# Neural-network predictions for possibly hypothetical materials (not first-principles results)

Within ML-r2SCAN meta-GGA, ZnAl4P4S in No. 156 is found to have a hole mass of 0.8 m_e. KV6Se8 in No. 1 was studied in ML-r2SCAN meta-GGA (remark: without LO-TO splitting), where its top optical phonon equals 304 cm-1. Within ML-r2SCAN meta-GGA, a dilute Ir solute in body-centered cubic V is found to have a heat of solution from its element of -2.2 eV. a solid solution of tantalum in ruthenium at a temperature of 600 K was studied in ML-r2SCAN meta-GGA, where its free energy of segregation to grain boundaries equals -0.3 eV.